Estimated by a model fitted to DFT

- wurtzite GaN (P63mc), Hf on Ga's site next to Sc on Ga's site: estimated HSE06 binding energy (positive if they attract) (Fermi level at the valence band's top) 0.1 eV
- α-quartz SiO2, nearest-neighbor pair of substitutional tellurium on the oxygen sublattice and carbon at an oxygen site: ML-estimated HSE06 equilibrium binding energy at mid-gap 1.6 eV
- polar orthorhombic HfO2, Fe on Hf's site next to Ta on Hf's site: estimated HSE06 binding energy of the pair in charge state +2 -0.1 eV
- 3C-SiC (F-43m), complex of one Fe atom in an interstitial position and the O-on-Si substitution at nearest-neighbour separation: ML-HSE06 binding energy (positive if they attract) (Fermi level at the conduction band's bottom) 1.9 eV
- sapphire (Al$_2$O$_3$), pair made of an interstitial vanadium atom and a Ba atom occupying an Al lattice site: ML-predicted HSE E$_b$ (E$_F$ at midgap, positive means attraction) 1.34 eV
- wurtzite AlN, substitutional Se on the N site next to Ge occupying one Al site: ML-estimated HSE06 binding energy, neutral complex from neutral partners 2.4 eV
- wurtzite ZnO, F on O's site next to Sb on Zn's site: surrogate HSE06 binding energy (positive if they attract) (F_O(+1) + Sb_Zn(+3) → F_O–Sb_Zn(+4)) -1.63 eV
- rutile SnO2, Ta on Sn's site next to interstitial K: surrogate HSE06 neutral complex dissociation energy -0.26 eV
- diamond cubic Si (Fd-3m), interstitial H next to interstitial Si: surrogate HSE06 defect-pair binding energy for H_i(+1) + Si_i(0) → H_i–Si_i(+1) 2.53 eV
- HfZrO4 (Pc), Mn_Hf-W_Hf complex, an ordered alloy: estimated HSE06 binding energy (positive if they attract) (Fermi level at mid-gap) 0.95 eV
- bixbyite In2O3 (Ia-3), Mn on In's site next to interstitial F: surrogate HSE06 binding energy (attraction positive) for Mn_In(+1) + F_i(-1) → Mn_In–F_i(0) 0.62 eV
- diamond (C), Be_C-Mn_i pair: estimated HSE06 energy lowering upon pairing, Be_C(-2) + Mn_i(+1) → Be_C–Mn_i(-1) 3.71 eV